These calculated values have been blurred a little, so none is exact.

Going by approximate r²SCAN+rVV10 with HSE06 band edges, the barrier height for electrons going from TeO2 to PtTeS for monolayer PtTeS stacked on monolayer TeO2 should be -2.00 eV.
If approximate r²SCAN+rVV10 with HSE06 band edges is used for monolayer MgI2 stacked on monolayer BN, the resulting barrier height for electrons going from BN to MgI2 is -1.75 eV.
Density functional theory with approximate r²SCAN+rVV10 with HSE06 band edges puts the barrier height for electrons going from PbBi2Te4 to SnS for monolayer SnS stacked on monolayer PbBi2Te4 at about 1.94 eV.
What does approximate r²SCAN+rVV10 with HSE06 band edges give for the barrier height for electrons going from HfSe2 to MoS2 of monolayer MoS2 stacked on monolayer HfSe2? 0.53 eV.
Approximate r²SCAN+rVV10 with HSE06 band edges predicts the barrier height for electrons going from PdSe2 to PtSeTe for monolayer PtSeTe stacked on monolayer PdSe2 to be about -0.5 eV.
If you need the barrier height for electrons going from MoS2 to CdI2 for monolayer CdI2 stacked on monolayer MoS2, approximate r²SCAN+rVV10 with HSE06 band edges gives about 0.72 eV.
For reference, the approximate r²SCAN+rVV10 with HSE06 band edges barrier height for electrons going from InSe to Bi2Se3 for Bi2Se3 on InSe is about -0.97 eV.
When SnSb2Te4 on SnSe2 (remark: unreliable, as it has next to no gap) is treated with approximate r²SCAN+rVV10 with HSE06 band edges, the barrier height for electrons going from SnSe2 to SnSb2Te4 is 0.5 eV.
For monolayer InSe stacked on monolayer phosphorene, approximate r²SCAN+rVV10 with HSE06 band edges gives the barrier height for electrons going from phosphorene to InSe as -0.39 eV.
The short answer is that the approximate r²SCAN+rVV10 with HSE06 band edges barrier height for electrons going from In2Se3-oct to MoSeTe for monolayer MoSeTe stacked on monolayer In2Se3-oct (remark: unreliable, as it has next to no gap) is 2.2 eV.
